Estimated by a model fitted to DFT

| Compound | Functional | Remark | Result |
|---|---|---|---|
| ThN(100)/Ho(0001) | ML-r²SCAN+rVV10 | - | ideal work of separation (W_sep) 2.33 J m-2 |
| LaNi₂(111)/InAs(111)A | ML-r²SCAN+rVV10 | this method failed a lab check: work of separation | ideal work of separation (W_sep) 2.48 J m-2 |
| P-421c Pd4Se(110) on R-3m B13C2(01-12) | ML-r²SCAN+rVV10 | - | ideal work of separation (W_sep) 3.68 J m-2 |
| CoGa(110)/Hf₃AlN(001) | ML-r²SCAN+rVV10 | - | ideal work of separation (W_sep) 3.37 J m-2 |
| Ce(111) coating on YOF(0001) (rhombohedral oxyfluoride structure) | ML-r²SCAN+rVV10 | this method failed a lab check: a work of adhesion's change between two substrates | separation work 0.8 J m-2 |
| ThNi₂(10-10)/CoPt(001) | ML-r²SCAN+rVV10 | - | ideal work of separation (W_sep) 4.57 J m-2 |
| ZrGe(010)/LaH₂(111) | ML-r²SCAN+rVV10 | - | ideal work of separation (W_sep) 1.98 J m-2 |
| Li(110)/LaNi₂(100) | ML-r²SCAN+rVV10 | - | ideal work of separation (W_sep) 1.53 J m-2 |
| Cu₂ZnGeS₄(110)/cubic ZnS(110) | ML-r²SCAN+rVV10 | - | ideal work of separation (W_sep) 0.72 J m-2 |
| PtGe₂(110)/TaN(10-11) (P-6m2) | ML-r²SCAN+rVV10 | - | ideal work of separation (W_sep) 3.11 J m-2 |
| La(111) coating on Li₂CO₃(001) (zabuyelite structure) | ML-r²SCAN+rVV10 | this method failed a lab check: a work of adhesion's change between two substrates | separation work 0.53 J m-2 |
| Pm-3m Sr3SnO(110) on P63/mmc Ti2AlN(0001) | ML-r²SCAN+rVV10 | - | ideal work of separation (W_sep) 1.43 J m-2 |